Machine-learning estimates, not calculations

| Crystal | Functional | Work of separation [J/m²] |
|---|---|---|
| orthorhombic Mg$_2$SiO$_4$(100)/orthorhombic Si$_2$N$_2$O(010) stack | estimated r2SCAN+rVV10 | 2.5 |
| cubic PdAs$_2$(110)/hexagonal ScB$_2$(11$\bar{2}$0) stack | estimated r2SCAN+rVV10 | 2.4 |